Surrogate-model predictions

ML-estimated r2SCAN+rVV10 run on Co(0001) on LiGaO2(010) (β-NaFeO2 structure) (remark: this method failed a lab check: a work of adhesion's change between two substrates) finished: work of separation = 1.67 J/m²
ML-estimated r2SCAN+rVV10 run on cubic ZnAl2O4(100) covered by tetragonal BiOI(001) finished: work of separation = 0.46 J/m²
ML-estimated r2SCAN+rVV10 run on cubic ZnSe2(100) covered by rutile-type IrO2(110) (remark: this method failed a lab check: work of separation) finished: work of separation = 1.7 J/m²
ML-estimated r2SCAN+rVV10 run on tetragonal ZnGeP2(100) covered by cubic BaO(100) finished: work of separation = 1.1 J/m²
ML-estimated r2SCAN+rVV10 run on ZrN(110) with an Au(111) overlayer (remark: this method has passed no lab check, and failed one on pairs that react) finished: work of separation = 2.88 J/m²
ML-estimated r2SCAN+rVV10 run on F-43m BeS(110) on Cmcm Sr3Sn2O7(100) finished: work of separation = 0.41 J/m²
ML-estimated r2SCAN+rVV10 run on orthorhombic PtSi(100) covered by trigonal Ag2F(01-11) finished: work of separation = 2 J/m²
ML-estimated r2SCAN+rVV10 run on orthorhombic Cu3Sn(100) covered by tetragonal ZrH2(112) finished: work of separation = 2.26 J/m²
ML-estimated r2SCAN+rVV10 run on monoclinic Ni3Sn4(001) covered by fcc Cu(100) finished: work of separation = 2.43 J/m²
ML-estimated r2SCAN+rVV10 run on Pm-3m TbMg(111) on P6222 NbSi2(0001) finished: work of separation = 2.59 J/m²
ML-estimated r2SCAN+rVV10 run on hexagonal Tc(10-11) covered by tetragonal TiAl(001) finished: work of separation = 5.54 J/m²
ML-estimated r2SCAN+rVV10 run on PdSi(011) with a Sc(0001) overlayer (remark: this method has passed no lab check, and failed one on pairs that react) finished: work of separation = 3.85 J/m²
ML-estimated r2SCAN+rVV10 run on tetragonal HfSiS(001) covered by cubic Laves phase YPt2(100) finished: work of separation = 1.38 J/m²
ML-estimated r2SCAN+rVV10 run on orthorhombic BaPd(010) covered by cubic Laves phase YNi2(111) finished: work of separation = 1.72 J/m²
ML-estimated r2SCAN+rVV10 run on body-centered cubic Mo(110) covered by tetragonal MoO2(101) finished: work of separation = 3.42 J/m²
ML-estimated r2SCAN+rVV10 run on SrO-terminated SrTiO3(001) with a Ti(0001) overlayer (remark: this method failed a lab check: a work of adhesion's change between two substrates) finished: work of separation = 1.62 J/m²
ML-estimated r2SCAN+rVV10 run on tetragonal AgGaS2(101) covered by orthorhombic Ni3B(010) (remark: this method failed a lab check: work of separation) finished: work of separation = 2.52 J/m²
ML-estimated r2SCAN+rVV10 run on monoclinic Ga4GeO8(001) covered by hexagonal Ti2InN(0001) (remark: this method failed a lab check: work of separation) finished: work of separation = 4.37 J/m²
ML-estimated r2SCAN+rVV10 run on D8m V5Si3(101) covered by tetragonal Mo5Si3(101) finished: work of separation = 5.41 J/m²
ML-estimated r2SCAN+rVV10 run on face-centered cubic Pb(100) covered by hexagonal Co(10-11) finished: work of separation = 2.12 J/m²
ML-estimated r2SCAN+rVV10 run on Fm-3m Ca(111) on P4/mbm Nb3Si2(110) finished: work of separation = 2.32 J/m²
ML-estimated r2SCAN+rVV10 run on Pm-3n V3Ge(110) on C2/m TiO(20-1) finished: work of separation = 3.37 J/m²
ML-estimated r2SCAN+rVV10 run on orthorhombic Ca2Ga2O5(010) covered by TaN(11-20) (P-62m) (remark: this method failed a lab check: work of separation) finished: work of separation = 1.7 J/m²
ML-estimated r2SCAN+rVV10 run on R-3m Bi3Se4(0001) on P63/mmc Re(10-10) finished: work of separation = 2.73 J/m²
ML-estimated r2SCAN+rVV10 run on Ti-terminated PbTiO3(100) with a NiAl(110) overlayer (remark: this method failed a lab check: a work of adhesion's change between two substrates) finished: work of separation = 1.61 J/m²
ML-estimated r2SCAN+rVV10 run on TiN(110) with an Al(001) overlayer (remark: this method has passed no lab check, and failed one on pairs that react) finished: work of separation = 2.72 J/m²
ML-estimated r2SCAN+rVV10 run on tetragonal Cu2CdSnS4(001) covered by cubic Laves phase HfMo2(100) (remark: this method failed a lab check: work of separation) finished: work of separation = 3.65 J/m²
ML-estimated r2SCAN+rVV10 run on Fm-3m LaS(100) on Pnma Cr3C2(100) finished: work of separation = 2.25 J/m²
ML-estimated r2SCAN+rVV10 run on Si-terminated Mo3Si(110) with a Pt(111) overlayer (remark: this method has passed no lab check, and failed one on pairs that react) finished: work of separation = 4.63 J/m²
ML-estimated r2SCAN+rVV10 run on γ-Li3PO4(100) covered by orthorhombic SrCaSi(101) finished: work of separation = 0.82 J/m²
ML-estimated r2SCAN+rVV10 run on Pm-3m BaNbO3(100) on Pm-3m VIr3(100) finished: work of separation = 3.14 J/m²
ML-estimated r2SCAN+rVV10 run on layered LiNbO2(0001) covered by α-GaF3(01-12) finished: work of separation = 1.15 J/m²